At the ML-r2SCAN+U level, Ca7 Ni12 O32 Te1 (P1, no. 1) shows a shear modulus μ of 53 GPa.
At the ML-r2SCAN+rVV10 level, ordered Sc0.25Al0.75N (Pm, no. 6) shows a shear modulus μ of 92 GPa.
According to ML-r2SCAN+U, Ba4Pr3Mn10O23 (Cm) has a shear modulus μ of 74 GPa.
At the ML-r2SCAN level, Ga4 P2 Pt5 Ru2 (R-3m, no. 166) shows a shear modulus μ of 65 GPa.
According to ML-r2SCAN, Sc2Co3O6N (R3m) has a shear modulus μ of 83 GPa.
According to ML-r2SCAN+rVV10, Co1 In4 P6 S24 Ta2 (C2/m, no. 12) has a shear modulus μ of 15.4 GPa.
According to ML-r2SCAN, Bi3 Fe2 Ir3 O24 Sc4 (P-1, no. 2) has a shear modulus μ of 75 GPa.
At the ML-r2SCAN level, In1 S6 Y3 (Pnnm, no. 58) shows a shear modulus μ of 41.9 GPa.
At the ML-r2SCAN level, Ag3 Mn1 Pd4 (I4/mmm, no. 139) shows a shear modulus μ of 45.2 GPa.
According to ML-r2SCAN, Bi2 Na3 S6 Y1 (C2/m, no. 12) has a shear modulus μ of 29.0 GPa.
At the ML-r2SCAN level, VAl2Sn9 (P4/mmm) shows a shear modulus μ of 14.3 GPa.
At the ML-PBEsol level, Al1 Re4 Sr3 (Im-3m, no. 229) shows a shear modulus μ of 32.3 GPa.